Rough figures, taken from calculations and perturbed at random

Within approximate DFT-HSE06, C on O's site next to Mg on Si's site in α-quartz SiO2 in P3221 is found to have an Ec − ε(2-/1-) of 2.42 eV.
Within approximate DFT-HSE06, O vacancy in HfZrO4 in Pc (an ordered alloy) is found to have an Ec − ε(2-/1-) of 0.25 eV.